Estimated by a model fitted to DFT

Q: What does estimated r2SCAN+rVV10 give for C2/c Cu6Sn5(100) covered by Im-3m Nb(110)?
A: The work of separation is 3.04 J/m^2.

Q: What does estimated r2SCAN+rVV10 give for Fm-3m KBr(100) covered by Fm-3m HfB12(100) (remark: this method failed a lab check: work of separation)?
A: The work of separation is 0.43 J/m^2.

Task: estimate the estimated r2SCAN+rVV10 result for I4/mcm Mo2B(101) on Fd-3m LiZn(110).
Answer: work of separation 2.96 J/m^2

Q: What does estimated r2SCAN+rVV10 give for R-3m KPrTe2(0001) covered by Fm-3m NaF(100)?
A: The work of separation is 0.24 J/m^2.